Values estimated by a neural network:

amorphous Zr54As46 oxide was studied in ML-r²SCAN (remark: a learned potential made the glass), where its static dielectric constant equals 14.5.
amorphous Hf53B47 oxynitride with 14% N was studied in ML-r²SCAN (remark: a learned potential made the glass), where its static dielectric constant equals 12.6.
a-Ca25.4In23.5O32.2N18.9 was studied in ML-r²SCAN (remark: a learned potential made the glass), where its static dielectric constant equals 16.5.
Within ML-r²SCAN, amorphous Sn60Ge27Al13 oxide (remark: a learned potential made the glass) is found to have a static dielectric constant of 12.4.
Within ML-r²SCAN, a-Si24.7P5.1Sr4.1O66.2 (remark: a learned potential made the glass) is found to have a static dielectric constant of 5.02.
Within ML-r²SCAN, a-Zr19.7Y8.2Ba5.2Al4.1O62.9 (remark: a learned potential made the glass) is found to have a static dielectric constant of 18.9.
Within ML-r²SCAN, a-W23.7Ba2.6O73.7 (remark: a learned potential made the glass) is found to have a static dielectric constant of 11.5.
a-CuPdH (atomic ratio Cu:Pd:H = 68:25:7, 3.063 g/cc) was studied in ML-r²SCAN (remark: a learned potential made the glass), where its static dielectric constant equals 17.0.
amorphous In69Zn25Ga6 oxide was studied in ML-r²SCAN (remark: a learned potential made the glass), where its static dielectric constant equals 15.3.
amorphous Si49Al44Zr7 oxide was studied in ML-r²SCAN (remark: a learned potential made the glass), where its static dielectric constant equals 6.20.
amorphous Zr71Hf29 oxynitride with 42% N was studied in ML-r²SCAN (remark: a learned potential made the glass), where its static dielectric constant equals 27.8.
amorphous B36N32H23As9 at 2.616 g/cm³ was studied in ML-r²SCAN (remark: a learned potential made the glass), where its static dielectric constant equals 8.3.